Read every value below as a machine-learned estimate of what the stated method would give, not as a calculation or measurement. Some random noise has been added.

If ML-DFT-r2SCAN is used for antimony on the Ge sublattice at the Ge(001) face beneath a layer of Zr2Ag (remark: an idealized interface), the resulting energy of segregation (dopant at the optimal interface site minus dopant in the semiconductor) is -1.7 eV.
ML-DFT-r2SCAN puts the segregation energy (minimum dopant energy over interface sites minus its energy within the semiconductor) for the RhSi/Si(110) interface with the F_i defect (remark: an idealized interface) at -1.5 eV.
Property: segregation energy per dopant atom; system: zirconium at an interstitial site at the W5Si3/Si(111) interface (remark: an idealized interface); ML-DFT-r2SCAN value: -2.7 eV.
Result for the Nb (bcc)/Si(110) heterointerface hosting interstitial boron (remark: an idealized interface), ML-DFT-r2SCAN level, dopant segregation energy (best interface site relative to the semiconductor interior, negative if the interface is preferred): about -3.7 eV.
The ML-DFT-r2SCAN segregation energy (best interface site versus semiconductor bulk, negative values favour pile-up) for one lithium atom in an interstitial position at the Si(001) face beneath a layer of YNi (remark: an idealized interface) is about -0.7 eV.
For the segregation energy per dopant atom of the W_i defect at an interface site in the TaNi2/Ge(111) stack (remark: an idealized interface), ML-DFT-r2SCAN yields -3.5 eV.
We report the ML-DFT-r2SCAN segregation energy (energy change on moving the dopant from inside the semiconductor to its most stable interface site) for an interstitial vanadium atom in the interfacial region of Bi/SiGe(001) (remark: an idealized interface) as about -0.6 eV.
The short answer is that the ML-DFT-r2SCAN minimum segregation energy (interface minus semiconductor interior, at the most favourable site) for the aluminum-on-Ge substitution sitting between the HfSi2 film and the Ge(110) surface (remark: an idealized interface) is about -0.7 eV.
System: a substitutional indium atom at the buried interface of a-Y2O3-covered Si(001) (remark: an idealized interface; a learned potential made the glass); functional: ML-DFT-r2SCAN; interfacial segregation energy (energy at the preferred interface site, taking the semiconductor interior as zero): 0.2 eV.
[ML-DFT-r2SCAN] The segregation energy per dopant atom for tin substituting for Ge at the Ge(110) face beneath a layer of Hf (hcp) (remark: an idealized interface) is about -0.63 eV.
